Surrogate-model predictions

{"compound": "Fm-3m Al(100) on Cmc21 Y3GaO6(110)", "method": "ML-predicted r²SCAN+rVV10", "remark": "this method failed a lab check: work of separation", "interface separation energy [J/m^2]": 1.03}
{"compound": "I4/mmm WSi2(001) on P-3m1 Ta2C(01-11)", "method": "ML-predicted r²SCAN+rVV10", "interface separation energy [J/m^2]": 3.76}